Properties predicted by machine learning

| Formula | Symmetry | Method | Valence-band separation E$_{v1}$ − E$_{v2}$ within the VBM spin channel [eV] |
|---|---|---|---|
| C$_{20}$H$_{30}$MnN$_{16}$O$_{4}$Po$_{2}$ | P$\bar{1}$, #2 | ML-r2SCAN+rVV10 | 0.198 |
| Be$_{3}$Mn$_{4}$Ge$_{3}$O$_{12}$S | P$\bar{4}$3n, #218 | ML-r2SCAN+U | 0.000 |
| BaNi$_{2}$O$_{3}$ | I4$_{1}$/amd, #141 | ML-r2SCAN+U | 0.028 |
| LiFe(CO$_{3}$)F | P1, #1 | ML-r2SCAN+U | 0.110 |
| SrAgFeF7 | Cc | ML-r2SCAN+U | 0.005 |
| MgZrV$_{2}$O$_{6}$ | P1, #1 | ML-r2SCAN+U | 0.025 |
| AsKMnO5 | P-1 | ML-r2SCAN+U | 0.018 |
| tokyoite (Ba$_{2}$MnV$_{2}$O$_{8}$(OH)) | - | ML-r²SCAN | 0.102 |
| Fr$_{2}$PuF$_{7}$ | C2/c, #15 | ML-r²SCAN | 0.003 |
| C$_{8}$H$_{20}$I$_{2}$CoO$_{6}$ | P$\bar{1}$, #2 | ML-r2SCAN+rVV10 | 0.091 |
| RbAgNpSe$_{3}$ | Cmcm, #63 | ML-r2SCAN+rVV10 | 0.024 |
| CrAsS3 | Pnma | ML-r2SCAN+rVV10 | 0.012 |
| K$_{5}$IrO$_{5}$ | Pmn2$_{1}$, #31 | ML-r²SCAN | 0.000 |
| Sr3CaMnO6 | Fddd | ML-r2SCAN+U | 0.007 |
| C$_{12}$H$_{24}$Mg$_{2}$N$_{6}$NiO$_{24}$ | P$\bar{1}$, #2 | ML-r2SCAN+U+rVV10 | 0.194 |
| Sr$_{2}$MnSi$_{2}$O$_{7}$B | P4bm, #100 | ML-r2SCAN+U | 0.008 |
| Rb$_{2}$LiMoF$_{6}$ | Fm$\bar{3}$m, #225 | ML-r2SCAN+U | 0.007 |
| MnGeO$_{2}$ | Pna2$_{1}$, #33 | ML-r²SCAN | 0.006 |
| NiGeRuO5 | C2 | ML-r2SCAN+U | 0.208 |
| Ti$_{2}$CrGaMoO$_{9}$ | P4$_{2}$nm, #102 | ML-r2SCAN+U | 0.017 |
| Sr3Cr2RuO9 | P-3m1 | ML-r2SCAN+U | 0.005 |
| InCaUO$_{4}$ | I4mm, #107 | ML-r2SCAN+U | 0.070 |
| Cs$_{2}$NpBr$_{5}$Cl | I4mm, #107 | ML-r2SCAN+rVV10 | 0.001 |
| Na$_{3}$GdAs$_{2}$ | C2/m, #12 | ML-r²SCAN | 0.072 |
| Cs$_{2}$Ca$_{2}$NpS$_{6}$ | C2/m, #12 | ML-r2SCAN+rVV10 | 0.088 |
| RbCrSiGeO$_{6}$ | Pm, #6 | ML-r2SCAN+U | 0.017 |
| Gd$_{2}$Sc$_{3}$CuNi$_{2}$O$_{10}$ | P$\bar{1}$, #2 | ML-r2SCAN+U | 0.072 |
| Mn2ScF8 | C2/m | ML-r²SCAN | 0.238 |
| Ba$_{2}$V$_{2}$Co$_{5}$O$_{13}$ | Pbam, #55 | ML-r2SCAN+U | 0.002 |
| Ni$_{2}$Mn$_{3}$O$_{8}$ | P$\bar{3}$1c, #163 | ML-r2SCAN+U | 0.009 |
| CaNi$_{3}$F$_{8}$ | P2$_{1}$/m, #11 | ML-r2SCAN+U+rVV10 | 0.005 |
| Ca$_{4}$V$_{4}$O$_{11}$ | Pm, #6 | ML-r2SCAN+U | 0.007 |